Surrogate-model predictions

## Fm3̄m YH₂(111) grown on P3̄m1 HfS₂(0001)
ML-estimated r2SCAN+rVV10 results
remark: this method failed a lab check: work of separation
separation work: 1.54 J m-2

## Fm-3m NdS(100) on I41/amd BaCu2O2(001)
ML-estimated r2SCAN+rVV10 results
remark: this method failed a lab check: work of separation
separation work: 1.72 J m-2

## Fd-3m LaPt2(111) on P63/mmc Hf3Al3C5(0001)
ML-estimated r2SCAN+rVV10 results
separation work: 3.28 J m-2

## Pna21 CdP2(110) on R-3c NdAlO3(10-14)
ML-estimated r2SCAN+rVV10 results
separation work: 0.64 J m-2

## Fm3̄m TbAs(100) grown on P4̄m2 AlGaAs₂(001) [zincblende (100)]
ML-estimated r2SCAN+rVV10 results
remark: this method failed a lab check: work of separation
separation work: 1.11 J m-2

## film of Hf(0001) on Mo-terminated Mo₃Si(001) (A15 type)
ML-estimated r2SCAN+rVV10 results
remark: this method has passed no lab check, and failed one on pairs that react
ideal work of separation (W_sep): 4.2 J m-2

## Pmmn Ag₃Sn(100) grown on Cmcm NiB(111)
ML-estimated r2SCAN+rVV10 results
separation work: 1.92 J m-2

## Fm-3m Rb2O(111) on Cmcm SnSe(010)
ML-estimated r2SCAN+rVV10 results
separation work: 0.34 J m-2

## R3̄m B₁₃C₂(011̄5) grown on Fm3̄m Rh(111)
ML-estimated r2SCAN+rVV10 results
separation work: 4.67 J m-2

## film of TiN(001) on ReB₂(101̄0) (rhenium diboride type)
ML-estimated r2SCAN+rVV10 results
remark: this method has passed no lab check, and failed one on pairs that react
ideal work of separation (W_sep): 2.49 J m-2

## Pm3̄m LaPd₃(110) grown on Fm3̄m Cs₂TeCl₆(110)
ML-estimated r2SCAN+rVV10 results
remark: this method failed a lab check: work of separation
separation work: 1.7 J m-2

## Fm-3m CaTe(100) on R-3 Y6WO12(01-12)
ML-estimated r2SCAN+rVV10 results
separation work: 0.93 J m-2

## Fm3̄m Ag(111) grown on P4/nmm LaOBr(001)
ML-estimated r2SCAN+rVV10 results
remark: this method failed a lab check: work of separation
separation work: 0.38 J m-2

## R-3m Y2C(0001) on P42/mnm IrO2(110)
ML-estimated r2SCAN+rVV10 results
separation work: 5.26 J m-2

## I4/mcm W2B(211) on P4/nmm LaOF(001)
ML-estimated r2SCAN+rVV10 results
remark: this method failed a lab check: work of separation
separation work: 1.34 J m-2

## Fm3̄m Rb₂SnCl₆(110) grown on Pnma Ca₂GeO₄(100)
ML-estimated r2SCAN+rVV10 results
separation work: 0.48 J m-2